Estimates, from a fitted model

# ML-estimated formation enthalpy per atom [eV/atom]; ML-estimated bulk modulus K [GPa]
Sc2Tb: -0.11, 49.8
NaSi$_{2}$: -0.05, 42.7
CrC$_{12}$O$_{5}$: -0.27, 21.4
Eu$_{6}$HoP$_{3}$Br$_{6}$: -2.02, 28.6
AlGe: -0.05, 69
PbPd: -0.36, 86
Ga$_{2}$H$_{6}$Br$_{3}$N$_{3}$: -0.68, 17.7
HfAl$_{0.9}$Zn$_{2.1}$: -0.40, 109